The numbers that follow are not calculations or measurements: all are machine-learned estimates of what the specified method would give. Some random noise has been added.

For the incremental binding energy (separate cluster and interstitial minus the combined complex, all neutral) of Si (Fd-3m) containing a single Zn interstitial attached to a single TeV defect, ML-HSE06 yields 4.8 eV.
The ML-r2SCAN data give the segregation energy per atom (most stable interface position minus a position inside the semiconductor) for the Zn_i defect at the buried interface of ZrGe2-covered Si(001) (remark: an idealized interface) as -1.52 eV.
We report the ML-HSE06 neutral-state binding energy for an interstitial vanadium atom and substitutional F on the O site side by side in rutile TiO2 as -0.49 eV.
According to ML-HSE06, the complex binding energy (sum of the two neutral formation energies minus that of the neutral pair) for Ge containing one S atom in an interstitial position and an interstitial Ag atom as nearest neighbours equals 0.7 eV.
In the case of a film of TiN(001) on C-ended ζ-Fe2N-type W2C(110) with O impurities at 7.5e14 cm⁻² at the interface (remark: not checked against measurements), the relaxed film-substrate work of separation from ML-r2SCAN is about 1.01 J/m².
ML-r2SCAN predicts the relaxed work of separation (cost per unit area of detaching the film, with the impurity on the more favourable face) for RuAl(110) deposited over 12.9 atoms of Cl per square nanometre on CrB-type NbB(111) (remark: not checked against measurements) to be 1.2 J/m2.
ML-HSE06 puts the binding energy (cost of moving the two defects far apart, all species neutral) for B at a site normally held by Ga with Ni at an interstitial site as its nearest neighbour in Ga2O3 (C2/m) at 1.2 eV.
If ML-r2SCAN is used for O at an interstitial site in the interfacial region of Mg/Si(111) (remark: an idealized interface), the resulting interface segregation energy (referenced to the dopant inside the semiconductor, negative if the best interface site attracts it) is -1.1 eV.
Modelling a substitutional Pt atom paired with interstitial O at nearest-neighbour distance in C with ML-HSE06, one finds that the neutral binding energy (referenced to the two isolated neutral defects, positive if pairing is favoured) is about 2.1 eV.
We report the ML-HSE06 neutral-pair binding energy for the V_O defect immediately neighbouring Cu at a site normally held by Sn in SnO2 (P42/mnm) as 3.8 eV.
Going by ML-r2SCAN, the dopant segregation energy for the vanadium interstitial at the Si(110) face beneath a layer of NiSi2 (fluorite type) (remark: an idealized interface) should be about -2.55 eV.
